Properties predicted by machine learning (not calculations).

Calculations on a-Al$_{0.63}$Ta$_{0.25}$Si$_{0.12}$O$_{1.81}$ with ML-r²SCAN (remark: a learned potential made the glass) yield an energy of formation (E$_{form}$) of -3.05 eV atom⁻¹.
Calculations on a-S$_{85}$Sb$_{7}$Si$_{8}$ with ML-r²SCAN+D3 (remark: a learned potential made the glass) yield an energy of formation (E$_{form}$) of -0.12 eV atom⁻¹.
Calculations on amorphous Si44Ti31La25 oxynitride with 10% N with ML-r²SCAN (remark: a learned potential made the glass) yield an energy of formation (E$_{form}$) of -2.99 eV atom⁻¹.
With ML-r²SCAN+D3, we obtain for a-Ge$_{25}$Sb$_{3}$Te$_{72}$ (remark: a learned potential made the glass) an energy of formation (E$_{form}$) of 0.07 eV atom⁻¹.
With ML-r²SCAN, we obtain for amorphous Si74Sc17Ti9 oxynitride with 6% N (remark: a learned potential made the glass) an energy of formation (E$_{form}$) of -2.91 eV atom⁻¹.
Calculations on a-Al$_{0.58}$Mg$_{0.39}$Ti$_{0.03}$O$_{x}$N$_{y}$ (N/(N+O) = 0.14) with ML-r²SCAN (remark: a learned potential made the glass) yield an energy of formation (E$_{form}$) of -2.71 eV atom⁻¹.
With ML-r²SCAN, we obtain for a-Si$_{0.45}$Y$_{0.25}$Sr$_{0.22}$Ta$_{0.08}$O$_{x}$N$_{y}$ (N/(N+O) = 0.14) (remark: a learned potential made the glass) an energy of formation (E$_{form}$) of -2.99 eV atom⁻¹.
Calculations on a-Si$_{0.48}$Mg$_{0.44}$Sc$_{0.08}$O$_{1.52}$ with ML-r²SCAN (remark: a learned potential made the glass) yield an energy of formation (E$_{form}$) of -2.99 eV atom⁻¹.